Output of a DFT surrogate for possibly hypothetical materials (not simulated directly).

Ag2GaAlO4 (P-3m1), N on O's site
functional: ML-HSE06
remark: further charges may be stable
transition level above valence band (0/-1): 0.80 eV

BeMnSe2 (beryllium manganese selenide) (I-42d), Br-on-Se substitution
functional: ML-HSE06
remark: further charges may be stable
transition level above valence band (0/-1): 3.09 eV

Mg3Al14O24 (magnesium aluminum oxide) (Cm), Be-on-Al substitution
functional: ML-r2SCAN with HSE06 band edges
remark: further charges may be stable
transition level above valence band (0/-1): 1.89 eV

SnSe2 (tin selenide) (P21/c), Se vacancy
functional: ML-r2SCAN+rVV10 with HSE06 band edges
remark: further charges may be stable
transition level above valence band (0/-1): 1.85 eV

AgHg2AlS4 (I-42m), Hg vacancy
functional: ML-r2SCAN with HSE06 band edges
remark: further charges may be stable
transition level above valence band (0/-1): 0.53 eV

orthoenstatite MgSiO3, Cl-on-O substitution
functional: ML-HSE06
remark: further charges may be stable
transition level above valence band (0/-1): 5.89 eV

NaInF4 (sodium indium fluoride) (C2/c), F vacancy
functional: ML-HSE06
remark: further charges may be stable
transition level above valence band (0/-1): 5.55 eV

Li3BiS3 (lithium bismuth sulfide) (P-31m), Li vacancy
functional: ML-HSE06
remark: further charges may be stable
transition level above valence band (0/-1): 0.29 eV

HgCd2S3 (mercury cadmium sulfide) (Cc), Li-on-Hg substitution
functional: ML-HSE06
remark: further charges may be stable
transition level above valence band (0/-1): 0.03 eV

LaMg2NbN4 (Pmn21), V on Mg's site
functional: ML-DD-RSH-CAM
remark: further charges may be stable
transition level above valence band (0/-1): 3.41 eV

Ca2ZnN2 (calcium zinc nitride) (I4/mmm), C-on-N substitution
functional: ML-r2SCAN with HSE06 band edges
remark: further charges may be stable
transition level above valence band (0/-1): 0.93 eV

La2CuGaSe5 (Cmc21), Cu vacancy
functional: ML-r2SCAN+rVV10 with HSE06 band edges
remark: further charges may be stable
transition level above valence band (0/-1): 0.07 eV

ZnSnP2 (zinc tin phosphide) (I-42d), Al-on-Sn substitution
functional: ML-HSE06
remark: further charges may be stable
transition level above valence band (0/-1): 0.03 eV

SrSnS3 (Pnma), interstitial H
functional: ML-DD-RSH-CAM
remark: further charges may be stable
transition level above valence band (0/-1): 1.91 eV

Zr3Tl6Cr2S12 (zirconium thallium chromium sulfide) (Cm), N-on-S substitution
functional: ML-r2SCAN+rVV10 with HSE06 band edges
remark: further charges may be stable
transition level above valence band (0/-1): 0.12 eV

Sr2Cr2O5 (strontium chromium oxide) (C2/m), N-on-O substitution
functional: ML-HSE06
remark: further charges may be stable
transition level above valence band (0/-1): 1.39 eV

HfS3 (hafnium sulfide) (Cmcm), F-on-S substitution
functional: ML-r2SCAN+rVV10 with HSE06 band edges
remark: further charges may be stable
transition level above valence band (0/-1): 1.44 eV

LaMg3N3 (lanthanum magnesium nitride) (Pnma), Mg vacancy
functional: ML-HSE06
remark: further charges may be stable
transition level above valence band (0/-1): 0.50 eV

HgBeTe2 (Cm), Hg vacancy
functional: ML-r2SCAN+rVV10 with HSE06 band edges
remark: further charges may be stable
transition level above valence band (0/-1): 0.09 eV

As2SeS2 (P21/c), Sn-on-As substitution
functional: ML-HSE06
remark: further charges may be stable
transition level above valence band (0/-1): 0.73 eV

Cu2CdGeTe2Se2 (Fmm2), N-on-Se substitution
functional: ML-HSE06
remark: further charges may be stable
transition level above valence band (0/-1): 0.04 eV

SrSiO3 (P-1), Al on Si's site
functional: ML-HSE06
remark: further charges may be stable
transition level above valence band (0/-1): 1.05 eV

Ni2CdO4 (nickel cadmium oxide) (I41/a), Ni on the Cd site
functional: ML-HSE06
remark: further charges may be stable
transition level above valence band (0/-1): 1.69 eV

BaSb2F12 (P-1), Se-on-F substitution
functional: ML-HSE06
remark: further charges may be stable
transition level above valence band (0/-1): 5.71 eV

SrCa2Si3O9 (P-1), O vacancy
functional: ML-HSE06
remark: further charges may be stable
transition level above valence band (0/-1): 6.45 eV

La2CuSbS5 (Ima2), Cu vacancy
functional: ML-HSE06
remark: further charges may be stable
transition level above valence band (0/-1): 0.15 eV

BaHfN2 (barium hafnium nitride) (P4/nmm), Nb-on-Hf substitution
functional: ML-r2SCAN with HSE06 band edges
remark: further charges may be stable
transition level above valence band (0/-1): 2.55 eV

Ag2Ga2Te3S (C2), S vacancy
functional: ML-r2SCAN+rVV10 with HSE06 band edges
remark: further charges may be stable
transition level above valence band (0/-1): 0.98 eV

ScAl7N8 (scandium aluminum nitride) (Cm), N vacancy
functional: ML-r2SCAN with HSE06 band edges
remark: further charges may be stable
transition level above valence band (0/-1): 4.47 eV

Mg2ZrIn3AgS7 (P-1), S on the Mg site
functional: ML-HSE06
remark: further charges may be stable
transition level above valence band (0/-1): 0.38 eV

MgGeSb2 (I-42d), B-on-Mg substitution
functional: ML-DD-RSH-CAM
remark: further charges may be stable
transition level above valence band (0/-1): 0.79 eV

La-Cu-Bi compound La3Cu3Bi4 (I-43d), Ni-on-Bi substitution
functional: ML-HSE06
remark: further charges may be stable
transition level above valence band (0/-1): 0.10 eV